Crystal	Symmetry	Method	Hole mass [m_e]
Pb3O2(SO4)	P21/m, #11	ML-r²SCAN+rVV10	2.93
BeGa2SiP4	I-4, #82	ML-r²SCAN+rVV10	0.44
Rb2NaTaO4 (rubidium sodium tantalum oxide)	P2/m, #10	ML-DFT (r2SCAN)	3.11
MgCaF5 (magnesium calcium fluoride)	P21/c, #14	ML-r²SCAN+U	12.8
Na2MnSc2O6 (sodium manganese scandium oxide)	P-1, #2	ML-r²SCAN+U	4.5
BaSr4O5 (barium strontium oxide)	I4/m, #87	ML-r²SCAN+rVV10	1.42
Ca4Al2Sb2Se3	P-3m1	ML-r²SCAN+rVV10	0.40
Sr2Al2O5 (strontium aluminum oxide)	Fmmm, #69	ML-DFT (r2SCAN)	1.34
C19H13NO	P-1, #2	ML-DFT (r2SCAN)	8.1
SrBeBiH (strontium beryllium bismuth hydride)	R-3m, #166	ML-DFT (r2SCAN)	0.35
Sn2Bi2Se5 (tin bismuth selenide)	P-3m1, #164	ML-r²SCAN+rVV10	0.34
Al3Ag3Sb3P	P-1	ML-r²SCAN+rVV10	0.37
MgTaVCoIr2Sb3	Cm, #8	ML-DFT (r2SCAN)	1.51
Sr2BiNbO6 (strontium bismuth niobium oxide)	R-3, #148	ML-DFT (r2SCAN)	0.53
KTl4Cl5 (potassium thallium chloride)	Immm, #71	ML-r²SCAN+rVV10	0.71
TaGa3FeCoO10	I41md, #109	ML-r²SCAN+U	3.4